Wherever a method is named below, the value is a machine-learned estimate of what it would give, not a calculation or measurement. Some random noise has been added.

The surrogate HSE06 data give the pair binding energy (energy of the isolated neutral defects minus that of the neutral pair) for substitutional Sb on the F site and Ta at a site normally held by Ca in adjacent positions in the fluorite CaF2 lattice as about 4.87 eV.
For the defect-pair binding energy of the nearest-neighbour pair of the Br-on-As substitution and the Fe interstitial in zinc-blende AlAs (remark: all defects neutral), surrogate HSE06 yields 0.3 eV.
Surrogate HSE06 neutral-pair binding energy (positive when the pair is more stable than its separate neutral parts) for the nearest-neighbour pair of the Ca vacancy and the Na-on-Ca substitution in fluorite CaF2: about -0.10 eV.
Result for a complex of the S_i defect and Sb substituting for As at nearest-neighbour separation in zinc-blende AlAs (remark: all defects neutral), surrogate HSE06 level, defect-pair binding energy: 0.29 eV.
[surrogate HSE06] The neutral-pair binding energy (positive when the pair is more stable than its separate neutral parts) for the first-neighbour pair formed by interstitial H and Cr on the Zn sublattice in wurtzite ZnO is about 1.6 eV.
When the nearest-neighbour pair of Zn at an interstitial site and Pd substituting for Mo in MoS2 (P63/mmc) (remark: all defects neutral) is treated with surrogate HSE06, the pair binding energy is 1.8 eV.
Checked the surrogate HSE06 pairwise binding energy for the Ba-on-Sn substitution directly beside a single Si atom replacing O in rutile SnO2 (remark: all defects neutral) and got 3.7 eV.
The surrogate HSE06 number for the pair binding energy (energy of the isolated neutral defects minus that of the neutral pair) of one Cr atom in an interstitial position in the first coordination shell of a single O interstitial in β-Si3N4 is about 5.09 eV.
If you need the binding energy (cost of moving the two defects far apart, all species neutral) for substitutional W on the Zn site with the In_Zn substitutional defect as its nearest neighbour in zinc-blende ZnTe, surrogate HSE06 gives about 0.8 eV.
As for the product of a single Li interstitial falling into an empty Al lattice site in Al2O3 (R-3c), the pair binding energy (neutral charge states, negative if unbound) with surrogate HSE06 comes out at 8.4 eV.
Property: pair binding energy (neutral charge states, negative if unbound); system: the 1NN complex of a single Mn interstitial with Cl at a site normally held by N in wurtzite AlN; surrogate HSE06 value: 0.1 eV.
Question: For the nearest-neighbour pair of the Ta adatom and In substituting for Mo in monolayer MoS2, what is the neutral complex binding energy in surrogate HSE06? Answer: about 2.11 eV.
The surrogate HSE06 pairwise binding energy for one C atom in an interstitial position with the Ba-on-Al substitution as its nearest neighbour in θ-Al2O3 (remark: all defects neutral) is 2.9 eV.
The surrogate HSE06 functional places the neutral complex binding energy for N at a site normally held by O and one Co atom in an interstitial position on neighbouring sites in ZrO2 at 3.4 eV.
The binding energy (separated minus paired, all defects neutral) obtained with surrogate HSE06 for the nearest-neighbour configuration of the O_S substitutional defect and Br at a site normally held by S in bulk 2H-MoS2 is 0.3 eV.
